Estimates for ideal, clean interfaces

Pmmn TaNi3(001) on Pnma BaBr2(001) was studied in estimated r2SCAN+rVV10 (remark: this method failed a lab check: work of separation), where its ideal work of separation equals 0.86 J m-2.
Within estimated r2SCAN+rVV10, P-3m1 Cs2PtC2(10-10) on I-42d AgAlS2(103) is found to have an ideal work of separation of 0.65 J m-2.
the Tm(0001)/PtSe2(0001) interface was studied in estimated r2SCAN+rVV10, where its ideal work of separation equals 2.68 J m-2.
Within estimated r2SCAN+rVV10, the YB6(110)/Li2Te(110) interface (remark: this method failed a lab check: work of separation) is found to have an ideal work of separation of 1.08 J m-2.
Within estimated r2SCAN+rVV10, the Cr2AlC(0001)/CoPt(001) interface is found to have an ideal work of separation of 5.65 J m-2.
the Sr2Ru3O10(10-1)/cubic ZnS(110) interface was studied in estimated r2SCAN+rVV10 (remark: this method failed a lab check: work of separation), where its ideal work of separation equals 0.77 J m-2.
the TaSi2(0001)/Sr3Sn2O7(100) interface was studied in estimated r2SCAN+rVV10 (remark: this method failed a lab check: work of separation), where its ideal work of separation equals 1.62 J m-2.
the Ag2F(10-10)/PdSe2(001) interface was studied in estimated r2SCAN+rVV10 (remark: this method failed a lab check: work of separation), where its ideal work of separation equals 0.89 J m-2.
Within estimated r2SCAN+rVV10, P63/mmc NiAs(10-10) on Pnma ZrGe(001) is found to have an ideal work of separation of 1.59 J m-2.
Within estimated r2SCAN+rVV10, the GeS(100)/Xe(110) interface is found to have an ideal work of separation of 0.16 J m-2.
C2/m CuAl(11-2) on I4/mcm Hf2Si(101) was studied in estimated r2SCAN+rVV10, where its ideal work of separation equals 3.42 J m-2.
Within estimated r2SCAN+rVV10, the Ca2Si(001)/Zr3GeO8(001) interface is found to have an ideal work of separation of 1.61 J m-2.
the Ba3P4(010)/MgF2(110) interface was studied in estimated r2SCAN+rVV10, where its ideal work of separation equals 0.56 J m-2.
the Pt2Si3(0001)/BaPd(111) interface was studied in estimated r2SCAN+rVV10, where its ideal work of separation equals 1.99 J m-2.
Within estimated r2SCAN+rVV10, the LiTl(110)/LaRh2(111) interface is found to have an ideal work of separation of 2.01 J m-2.
the NiSb(10-10)/TiC(100) interface was studied in estimated r2SCAN+rVV10, where its ideal work of separation equals 1 J m-2.
the Pd(111)/monoclinic MoO2(10-1) interface was studied in estimated r2SCAN+rVV10, where its ideal work of separation equals 1.79 J m-2.
Within estimated r2SCAN+rVV10, the FePt(100)/Nb3Si2(100) interface is found to have an ideal work of separation of 4.35 J m-2.
Within estimated r2SCAN+rVV10, the Ag3Sn(100)/Ag(100) interface is found to have an ideal work of separation of 1.96 J m-2.
Be(0001) on YF3(111) (β-YF3 structure) was studied in estimated r2SCAN+rVV10 (remark: this method failed a lab check: a work of adhesion's change between two substrates), where its ideal work of separation equals 0.51 J m-2.
the ZrH2(112)/InSe(0001) (P-6m2) interface was studied in estimated r2SCAN+rVV10 (remark: this method failed a lab check: work of separation), where its ideal work of separation equals 0.95 J m-2.
the YZn(100)/Cr3C2(001) interface was studied in estimated r2SCAN+rVV10, where its ideal work of separation equals 3.33 J m-2.
P63/mmc PtSb(10-10) on Cmcm DyCl3(010) was studied in estimated r2SCAN+rVV10 (remark: this method failed a lab check: work of separation), where its ideal work of separation equals 0.22 J m-2.
the Pd5B2(100)/NiAs(10-10) interface was studied in estimated r2SCAN+rVV10, where its ideal work of separation equals 2.69 J m-2.
Within estimated r2SCAN+rVV10, the NdB3O6(10-1)/NaLuS2(10-14) interface is found to have an ideal work of separation of 0.68 J m-2.
Within estimated r2SCAN+rVV10, the K2Te(110)/LiI(100) interface is found to have an ideal work of separation of 0.31 J m-2.
Within estimated r2SCAN+rVV10, Pnma Cr3C(001) on Fm-3m Rh(111) is found to have an ideal work of separation of 5.97 J m-2.
the CoGe2(111)/Zn2V2O7(110) interface was studied in estimated r2SCAN+rVV10 (remark: this method failed a lab check: work of separation), where its ideal work of separation equals 0.79 J m-2.
CuAu(101) on MoSi2(110) (molybdenum disilicide structure) was studied in estimated r2SCAN+rVV10 (remark: this method has passed no lab check, and failed one on pairs that react), where its ideal work of separation equals 2.89 J m-2.
Within estimated r2SCAN+rVV10, F-43m BeTe(110) on Pnma SrHfO3(001) is found to have an ideal work of separation of 1.76 J m-2.
Within estimated r2SCAN+rVV10, the TbTe(100)/LaZn5(11-21) interface is found to have an ideal work of separation of 1.22 J m-2.
P63/mmc Sr(0001) on P3121 GeO2(10-10) was studied in estimated r2SCAN+rVV10 (remark: this method failed a lab check: work of separation), where its ideal work of separation equals 3.83 J m-2.